Output of a DFT surrogate for real and hypothetical materials

We ran ML-r2SCAN meta-GGA on RuTaO₄ (space group P2₁3) and found that its estimated V(∂E_g^dir/∂V) is 0.40 eV. When FeH₂V₃O₁₀ (space group P2₁/c) is calculated with ML-r²SCAN+U, the estimated V(∂E_g^dir/∂V) is 0.29 eV. When YTePb₂WO₅F₇ (space group Cm) is calculated with ML-r2SCAN meta-GGA, the estimated V(∂E_g^dir/∂V) is 3.34 eV. When KB₃H₈ (space group Pmmn) is calculated with ML-r²SCAN+rVV10, the estimated V(∂E_g^dir/∂V) is 1.94 eV. When RbSi₃TaO₉ (space group P-6c2) is calculated with ML-r2SCAN meta-GGA, the estimated V(∂E_g^dir/∂V) is -4.25 eV. We ran ML-r2SCAN meta-GGA on Hf2CO2 (space group P63/mmc) and found that its estimated V(∂E_g^dir/∂V) is 0.14 eV. We ran ML-r2SCAN meta-GGA on Ca2ZnNiSn4Sb4As4 (space group I-4) and found that its estimated V(∂E_g^dir/∂V) is -2.08 eV.